Estimates for ideal, clean interfaces

ML-r2SCAN+rVV10 predicts that CoB (001)/BaTiF₆ (011̄2) (remark: this method failed a lab check: work of separation) has an interface separation energy of 0.7 J/m². ML-r2SCAN+rVV10 gives Nb (110) in contact with O-terminated delafossite-structured PtCoO₂ (0001) (remark: this method has passed no lab check, and failed one on pairs that react) a work of interfacial separation per unit area of 5 J/m². ML-r2SCAN+rVV10 gives LaCu₂ (0001)/Sb₂S₃ (100) (remark: this method failed a lab check: work of separation) an interface separation energy of 2.5 J/m². ML-r2SCAN+rVV10 gives R-3m PtCoO2(01-12) on P21/c NdSe2(100) (remark: this method failed a lab check: work of separation) an interface separation energy of 1.3 J/m². ML-r2SCAN+rVV10 predicts that WSi₂ (101)/Pa (110) has an interface separation energy of 3.7 J/m². ML-r2SCAN+rVV10 predicts that Rh (001) in contact with ZrO₂ (110) (polar orthorhombic hafnia type) (remark: this method failed a lab check: a work of adhesion's change between two substrates) has a work of interfacial separation per unit area of 1.8 J/m². ML-r2SCAN+rVV10 predicts that LaCu₂ (0001)/cubic HfO₂ (111) (remark: this method failed a lab check: work of separation) has an interface separation energy of 1.2 J/m². ML-r2SCAN+rVV10 predicts that Ru (0001) in contact with Ta-terminated 211 MAX-structured Ta₂AlC (0001) (remark: this method has passed no lab check, and failed one on pairs that react) has a work of interfacial separation per unit area of 6 J/m². ML-r2SCAN+rVV10 predicts that BaPd (010)/RuAl (100) has an interface separation energy of 2.2 J/m². ML-r2SCAN+rVV10 predicts that Nb₅Ge₃ (110)/PdAs₂ (110) has an interface separation energy of 3.3 J/m². ML-r2SCAN+rVV10 predicts that Pbcn V2C(010) on Pm-3m BaNbO3(111) has an interface separation energy of 3.3 J/m². ML-r2SCAN+rVV10 gives PdHg (101)/Nd₂O₃ (011̄1) (remark: this method failed a lab check: work of separation) an interface separation energy of 0.9 J/m². ML-r2SCAN+rVV10 predicts that Fddd TiGe2(010) on R-3c InF3(11-20) (remark: this method failed a lab check: work of separation) has an interface separation energy of 1.3 J/m². ML-r2SCAN+rVV10 gives Ti₂N (110)/B₁₃C₂ (011̄2) an interface separation energy of 4.8 J/m². ML-r2SCAN+rVV10 predicts that NdOCl (001)/ZnCr₂O₄ (100) has an interface separation energy of 1.6 J/m². ML-r2SCAN+rVV10 gives Hf(0001) on Sc-ended ScB2(11−21) (aluminium diboride structure) (remark: this method has passed no lab check, and failed one on pairs that react) a work of interfacial separation per unit area of 2.7 J/m². ML-r2SCAN+rVV10 gives NaBr (100)/Li₂O (111) an interface separation energy of 0.2 J/m². ML-r2SCAN+rVV10 predicts that Fd-3m YIr2(111) on Pm-3m SrTiO3(100) (remark: this method failed a lab check: work of separation) has an interface separation energy of 2.3 J/m². ML-r2SCAN+rVV10 predicts that TiAl (001)/TiSi₂ (010) [Cmcm] has an interface separation energy of 4.9 J/m². ML-r2SCAN+rVV10 gives P4/mmm FePt(001) on P63/m Nb3S4(10-10) an interface separation energy of 2.6 J/m². ML-r2SCAN+rVV10 predicts that NbGa₃ (112)/In₆S₇ (001) (remark: this method failed a lab check: work of separation) has an interface separation energy of 1 J/m². ML-r2SCAN+rVV10 predicts that Ta₄N₅ (100)/TaTe₄ (100) has an interface separation energy of 1.3 J/m². ML-r2SCAN+rVV10 predicts that Ni₃Sn₄ (100)/SnO (001) (remark: this method failed a lab check: work of separation) has an interface separation energy of 1.2 J/m². ML-r2SCAN+rVV10 predicts that Ir(001) on In2O3(11−20) (corundum structure) (remark: this method failed a lab check: a work of adhesion's change between two substrates) has a work of interfacial separation per unit area of 2.1 J/m². ML-r2SCAN+rVV10 predicts that P-6m2 LiPd(10-10) on Im-3m W(110) has an interface separation energy of 4 J/m². ML-r2SCAN+rVV10 predicts that PaAs₂ (001)/cubic TaN (100) has an interface separation energy of 1.4 J/m². ML-r2SCAN+rVV10 predicts that BaI₂ (001)/InSb (111)A has an interface separation energy of 0.4 J/m². ML-r2SCAN+rVV10 predicts that P63/mmc TiSe(10-10) on I4/mcm Ta5Si3(110) has an interface separation energy of 2.5 J/m². ML-r2SCAN+rVV10 predicts that I4/mmm Pt2Si(100) on Pm-3m TaIr3(100) has an interface separation energy of 4.6 J/m². ML-r2SCAN+rVV10 predicts that Co (0001) in contact with SiC (101̄0) (4H type) (remark: this method failed its lab check) has a work of interfacial separation per unit area of 3.3 J/m². ML-r2SCAN+rVV10 predicts that P63/mmc Mg(10-11) on P63/mmc PdTe(10-10) has an interface separation energy of 1.6 J/m². ML-r2SCAN+rVV10 predicts that Na (110)/rhombohedral InSe (0001) (remark: this method failed a lab check: work of separation) has an interface separation energy of 0.6 J/m².